A machine-learned model estimated all of the following values to approximate the stated functional; they are not calculations or measurements. Some random noise has been added.

For a single S atom replacing Si sitting between the CuTe (relaxed from COD 1526237) film and the Si(001) surface (remark: an idealized interface), the ML-estimated r2SCAN segregation energy (best interface site versus semiconductor bulk, negative values favour pile-up) is -0.86 eV.
For the segregation energy for the N-on-Ge substitution at the interface between a-Ho0.7Si0.3O1.41N0.16 and Ge(001) (remark: an idealized interface; a learned potential made the glass), the ML-estimated r2SCAN value is about -1.1 eV.
Applied to Sb at a site normally held by Si at the buried interface of Ag3Sn-covered Si(001) (remark: an idealized interface), ML-estimated r2SCAN gives the segregation energy (minimum dopant energy over interface sites minus its energy within the semiconductor) as -1.46 eV.
For a system consisting of the Co_i defect placed at the a-Hf0.7Al0.3O1.59N0.18-on-SiGe(001) interface (remark: an idealized interface; a learned potential made the glass), the ML-estimated r2SCAN dopant segregation energy (best interface site relative to the semiconductor interior, negative if the interface is preferred) is about -0.1 eV.
ML-estimated r2SCAN puts the segregation energy (energy change on moving the dopant from inside the semiconductor to its most stable interface site) for Te on a host lattice site located at the Ge(001)/a-Tm0.9Zn0.1O1.45 boundary (remark: an idealized interface; a learned potential made the glass) at -2.5 eV.
The ML-estimated r2SCAN number for the segregation energy per dopant atom of Mo at an interstitial site at the boundary between Si(111) and a film of Yb3Ge5 (remark: an idealized interface) is about -1.0 eV.
Using ML-estimated r2SCAN, we find that the bulk-to-interface segregation energy for Bi substituting for Ge at an interface site in the a-Zr0.8Sc0.2O1.9/Ge(001) stack (remark: an idealized interface; a learned potential made the glass) is about -0.1 eV.
The short answer is that the ML-estimated r2SCAN energy of segregation (dopant at the optimal interface site minus dopant in the semiconductor) for one Al atom in an interstitial position in the interfacial region of a-ScTaO4/Si(001) (remark: an idealized interface; a learned potential made the glass) is -2.4 eV.
